{"formula": "In2O7Sb2", "sg": "C2/m", "case": "Sb/In site exchange, charge: 0", "xc": "ML-r2SCAN", "ΔE for site exchange of a nearby atom pair [eV]": 0.58}
{"formula": "Mo2O8Si", "sg": "C2/m", "case": "Mo/Si site exchange, charge: 0", "xc": "ML-r2SCAN+rVV10", "ΔE for site exchange of a nearby atom pair [eV]": 2.33}
{"formula": "calcium magnesium zinc phosphide CaMgZnP2", "sg": "P3m1", "case": "Mg/Zn site exchange, charge: 0", "xc": "ML-r2SCAN+rVV10", "ΔE for site exchange of a nearby atom pair [eV]": 0.23}
{"formula": "Na-Ir-Ga compound NaIr2Ga2", "sg": "P4/nmm", "case": "Na/Ir site exchange, charge: 0", "xc": "ML-r2SCAN", "ΔE for site exchange of a nearby atom pair [eV]": 1.86}
{"formula": "platinum gold telluride PtAuTe3", "sg": "P63mc", "case": "Au/Pt site exchange, charge: 0", "xc": "ML-r2SCAN", "ΔE for site exchange of a nearby atom pair [eV]": 0.83}
{"formula": "As24C28Ga8W3Zr", "sg": "C2/m", "case": "Ga/Zr site exchange, charge: 0", "xc": "ML-r2SCAN", "ΔE for site exchange of a nearby atom pair [eV]": 1.93}
{"formula": "Cu3InTiSe4", "sg": "P21/m", "case": "Ti and Cu on each other's sites, charge: 0", "xc": "ML-r2SCAN+rVV10", "ΔE for site exchange of a nearby atom pair [eV]": 1.84}
{"formula": "samarium oxysulfide", "sg": "Pnnm", "case": "O/S site exchange, charge: 0", "xc": "ML-r2SCAN", "ΔE for site exchange of a nearby atom pair [eV]": 3.75}
{"formula": "TaSi16", "sg": "Cmcm", "case": "Ta and Si on each other's sites, charge: 0", "xc": "ML-r2SCAN", "ΔE for site exchange of a nearby atom pair [eV]": 3.30}
{"formula": "Ba-Ag-Sn compound BaAgSn2", "sg": "Cmcm", "case": "Ag/Sn site exchange, charge: 0", "xc": "ML-r2SCAN", "ΔE for site exchange of a nearby atom pair [eV]": 0.42}
{"formula": "TlCo2S2", "sg": "I4/mmm", "case": "Tl and Co on each other's sites, charge: 0", "xc": "ML-r2SCAN", "ΔE for site exchange of a nearby atom pair [eV]": 2.84}
{"formula": "SrW5O11", "sg": "C2", "case": "Sr and W on each other's sites, charge: 0", "xc": "ML-r2SCAN", "ΔE for site exchange of a nearby atom pair [eV]": 6.16}
{"formula": "As2Ca4Se", "sg": "Fd-3m", "case": "As/Se site exchange, charge: 0", "xc": "ML-r2SCAN+rVV10", "ΔE for site exchange of a nearby atom pair [eV]": 0.52}
{"formula": "yttrium vanadium germanide YVGe3", "sg": "P63/mmc", "case": "Y/Ge site exchange, charge: 0", "xc": "ML-r2SCAN", "ΔE for site exchange of a nearby atom pair [eV]": 4.07}
{"formula": "rhenium germanide ReGe", "sg": "P213", "case": "Ge/Re site exchange, charge: 0", "xc": "ML-r2SCAN", "ΔE for site exchange of a nearby atom pair [eV]": 2.45}
{"formula": "calcium titanium oxide CaTi2O5", "sg": "C2/c", "case": "Ca/Ti site exchange, charge: 0", "xc": "ML-r2SCAN", "ΔE for site exchange of a nearby atom pair [eV]": 2.79}
{"formula": "PtW", "sg": "Pnma", "case": "W and Pt on each other's sites, charge: 0", "xc": "ML-r2SCAN", "ΔE for site exchange of a nearby atom pair [eV]": 1.79}
{"formula": "Rh-Sn compound Rh3Sn", "sg": "Cmcm", "case": "Rh/Sn site exchange, charge: 0", "xc": "ML-r2SCAN", "ΔE for site exchange of a nearby atom pair [eV]": 1.33}
{"formula": "IrO6PdPo", "sg": "P-31c", "case": "Ir/Po site exchange, charge: 0", "xc": "ML-r2SCAN", "ΔE for site exchange of a nearby atom pair [eV]": 1.62}
{"formula": "barium silver gallium silicide Ba2AgGa3Si4", "sg": "P-4m2", "case": "Ag/Ga site exchange, charge: 0", "xc": "ML-r2SCAN", "ΔE for site exchange of a nearby atom pair [eV]": -0.18}
{"formula": "β-As3V4", "case": "As/V site exchange, charge: 0", "xc": "ML-r2SCAN", "ΔE for site exchange of a nearby atom pair [eV]": 4.90}
{"formula": "Ag2Al5", "sg": "R-3m", "case": "Al and Ag on each other's sites, charge: 0", "xc": "ML-r2SCAN", "ΔE for site exchange of a nearby atom pair [eV]": 0.28}
{"formula": "AgO5TeV", "sg": "Pbcm", "case": "Ag/Te site exchange, charge: 0", "xc": "ML-r2SCAN+U", "ΔE for site exchange of a nearby atom pair [eV]": 1.74}
{"formula": "Mg4O9Sb2", "sg": "P-3c1", "case": "Sb/Mg site exchange, charge: 0", "xc": "ML-r2SCAN", "ΔE for site exchange of a nearby atom pair [eV]": 2.33}